Within ML-DFT-r2SCAN, ZrTi2NiCu2Al3 [Amm2] is found to have a second-order elastic constant C$_{13}$ of 103 GPa.
Within ML-DFT-r2SCAN, orthorhombic Ca$_7$Zn$_5$Ga$_6$Pt$_8$Rh$_2$ [Pmm2] is found to have a second-order elastic constant C$_{13}$ of 74 GPa.
Within ML-r²SCAN+U, Sr2VGaO5 [Ima2] is found to have a second-order elastic constant C$_{13}$ of 83 GPa.
Within ML-DFT-r2SCAN, monoclinic MgMn$_3$Tl$_6$Cr$_6$Se$_{19}$ [Cm] is found to have a second-order elastic constant C$_{13}$ of 29 GPa.
TaPd2Bi3 [P4/mmm] was studied in ML-DFT-r2SCAN, where its second-order elastic constant C$_{13}$ equals 58 GPa.
tetragonal Zr$_4$NiZn [I422] was studied in ML-DFT-r2SCAN, where its second-order elastic constant C$_{13}$ equals 90 GPa.
Within ML-DFT-r2SCAN, BaWMnAs2 [I-4m2] is found to have a second-order elastic constant C$_{13}$ of 46 GPa.
rhombohedral FeSn$_4$PdAu [R$\bar{3}$m] was studied in ML-DFT-r2SCAN, where its second-order elastic constant C$_{13}$ equals 59 GPa.
monoclinic PtMnSi$_2$S$_6$ [C2/c] was studied in ML-DFT-r2SCAN, where its second-order elastic constant C$_{13}$ equals 31 GPa.
hexagonal CsCdI$_3$ [P6$_3$/mmc] was studied in ML-r²SCAN+rVV10, where its second-order elastic constant C$_{13}$ equals 7 GPa.
monoclinic CaAgMo$_2$Pd$_4$Rh$_4$ [C2] was studied in ML-DFT-r2SCAN, where its second-order elastic constant C$_{13}$ equals 124 GPa.
orthorhombic SrLa$_2$O$_4$ [Pnma] was studied in ML-DFT-r2SCAN, where its second-order elastic constant C$_{13}$ equals 58 GPa.
Within ML-DFT-r2SCAN, TaNiIrGa [I-4m2] is found to have a second-order elastic constant C$_{13}$ of 198 GPa.
Within ML-DFT-r2SCAN, La4Mn3Co4Rh3 [P4/mbm] is found to have a second-order elastic constant C$_{13}$ of 69 GPa.
hexagonal AuTi$_2$O$_6$ [P6/mmm] was studied in ML-DFT-r2SCAN, where its second-order elastic constant C$_{13}$ equals 126 GPa.
Within ML-DFT-r2SCAN, Y4Ge2N [I-42d] is found to have a second-order elastic constant C$_{13}$ of 45 GPa.
Within ML-DFT-r2SCAN, MgZr2MnZn3Cu2Pt12 [C2/m] is found to have a second-order elastic constant C$_{13}$ of 147 GPa.
Within ML-r²SCAN+U, trigonal Ba$_3$Rh$_2$MoO$_9$ [P$\bar{3}$m1] is found to have a second-order elastic constant C$_{13}$ of 108 GPa.
C2H8AgN2O4Re [P-1] was studied in ML-r²SCAN+rVV10, where its second-order elastic constant C$_{13}$ equals 17 GPa.
ScAg5C6 [C2/m] was studied in ML-DFT-r2SCAN, where its second-order elastic constant C$_{13}$ equals 56 GPa.
hexagonal TmScCa [P$\bar{6}$2m] was studied in ML-DFT-r2SCAN, where its second-order elastic constant C$_{13}$ equals 22 GPa.
tetragonal Y$_2$MgIr$_4$Ga$_3$ [P$\bar{4}$m2] was studied in ML-DFT-r2SCAN, where its second-order elastic constant C$_{13}$ equals 127 GPa.
orthorhombic VWB$_2$ [Amm2] was studied in ML-DFT-r2SCAN, where its second-order elastic constant C$_{13}$ equals 179 GPa.
Within ML-DFT-r2SCAN, tetragonal Y$_{12}$Al$_{12}$Si$_2$Ge$_6$Ir$_3$Rh [P4/mmm] is found to have a second-order elastic constant C$_{13}$ of 60 GPa.